# Predictions of a model fitted to DFT

compound & symmetry & case & method & remark & result \\
\hline
Nb$_{2}$V$_{3}$W & R-3m & - & ML-DFT (r2SCAN) & - & predicted band-gap energy 0.00 eV \\
Pd₄ZnB₃ (112̄2) & P6̄m2 & - & ML-DFT-PBEsol & - & E$_{vac}$ − E$_{F}$ 4.83 eV \\
Rh8Zn3Si5 & Fmm2 & - & ML-DFT (r2SCAN) & - & K$_{0}$ 209 GPa \\
Rh solute in Cu at 900 K & - & - & ML-DFT (r2SCAN) & - & free energy of solute segregation to grain boundaries -0.13 eV \\
crystalline ZrTaN$_{2}$/a-Al$_{2}$O$_{3}$ stack & - & - & ML-DFT (r2SCAN) & a learned potential made the glass & W$_{sep}$ (unrelaxed) 1.04 J m-2 \\
Al4GaPb5 & P4/m & - & ML-DFT (r2SCAN) & - & shear modulus 8.0 GPa \\
WSn$_{2}$ on AlN (10-10) & - & - & ML-DFT (r2SCAN) & - & interfacial energy 2.22 J m-2 \\
Cr2TiSe4 & C2/m & (31-1) surface & ML-DFT (r2SCAN) & - & E$_{vac}$ − E$_{F}$ 4.74 eV \\
(010) Pd$_{5}$C$_{4}$Al surface & Cmmm & - & ML-DFT-PBEsol & - & E$_{vac}$ − E$_{F}$ 4.65 eV \\
(010) C$_{5}$H$_{3}$ClCuNS surface & P2$_{1}$/c & from the bulk band edges & ML-hybrid DFT (HSE06) & - & ionization potential (IP) 5.19 eV \\
MgBr$_{2}$·9H$_{2}$O & C2/c & - & ML-hybrid DFT (HSE06) & - & predicted band-gap energy 5.85 eV \\
YGa on AlGaSb$_{2}$ (001) & - & - & ML-r²SCAN with HSE06 band edges & this method failed a lab check & Φ$_{Bn}$ 0.29 eV \\
Ti2Pd3 on AlAs(110) & - & - & ML-r²SCAN with HSE06 band edges & this method failed a lab check & Φ$_{Bn}$ 0.82 eV \\
amorphous Al67B17Hf16 oxide & - & - & ML-r²SCAN+rVV10 & a learned potential made the glass & Young's modulus 141 GPa \\
melt-quenched amorphous Ti-Nb-Ta-O (cation ratio Ti:Nb:Ta = 54:27:19) & - & - & ML-r²SCAN+rVV10 & a learned potential made the glass & Young's modulus 99 GPa \\
Ta$_{5}$B$_{6}$ (111) (Cmmm)/LaPd$_{3}$ (110) (Pm-3m) interface & - & - & ML-r²SCAN+rVV10 & this method failed a lab check & work of separation 3.69 J m-2 \\